In place of calculations or measurements, all entries below give a machine-learned model's estimate of what the named method would yield. Some random noise has been added.

In this work, the association energy (neutral defects, > 0 is attractive) for the Nb-W pair (NbSi–WSi) in silicon (Si) at the surrogate hybrid DFT (HSE06) level is 2.86 eV.
Using surrogate hybrid DFT (HSE06), we find that the binding energy (positive if they attract) (between neutral defects) for the (O_Ge + As_Ge) complex in zincblende GeSi (F-43m, modeled as an ordered alloy) is 0.1 eV.
The E_bind (positive = bound) for neutral pair from neutral constituents for the Li–Ti complex (Liᵢ–Tiᵢ) in diamond cubic elemental silicon, according to surrogate hybrid DFT (HSE06), is 0.92 eV.
With exchange and correlation described by surrogate hybrid DFT (HSE06), the pairing energy (positive if bound) for neutral defects for a vacancy of Si next to interstitial Co in diamond cubic Si (Fd-3m) is 3.57 eV.
